Machine-learning estimates, not calculations

zinc-blende ZnS (F-43m), Ag on Zn's site next to Mg on Zn's site | estimated hybrid DFT (HSE06) | binding energy (Ag(Zn)′ + Mg(Zn)× ⇌ (Ag(Zn)-Mg(Zn))′, isolated defects minus complex): 0.06 eV
zinc-blende ZnSe, substitutional F impurity at the Se site neighboring a substitutional Na impurity at the Zn site | surrogate hybrid DFT (HSE06) | binding energy (neutral pair from neutral constituents, isolated defects minus complex): 3.68 eV
cubic In2O3, substitutional Sb impurity at the In site neighboring a H interstitial defect | surrogate hybrid DFT (HSE06) | binding energy (neutral pair from neutral constituents, isolated defects minus complex): -0.41 eV
diamond-cubic Ge, H on a lattice site neighboring Pd on a lattice site | ML-hybrid DFT (HSE06) | binding energy (neutral pair from neutral constituents, isolated defects minus complex): 1.3 eV
w-AlN, substitutional Te impurity at the N site neighboring a substitutional Zn impurity at the Al site | ML-estimated hybrid DFT (HSE06) | binding energy (Te(N)• + Zn(Al)× ⇌ (Te(N)-Zn(Al))•, isolated defects minus complex): 1.73 eV
hexagonal GaN, substitutional Ge impurity at the Ga site neighboring a substitutional Zn impurity at the Ga site | surrogate hybrid DFT (HSE06) | binding energy (neutral pair from neutral constituents, isolated defects minus complex): 3.38 eV
HfO2 (Pca21), C interstitial defect neighboring a Cr interstitial defect | ML-predicted hybrid DFT (HSE06) | binding energy (n-type limit, E_F = E_c, isolated defects minus complex): 0.17 eV
4H-SiC (P63mc), missing Si atom neighboring a Cr interstitial defect | ML-hybrid DFT (HSE06) | binding energy (v(Si)′ + Cr(i)• ⇌ (v(Si)-Cr(i))×, isolated defects minus complex): 4.2 eV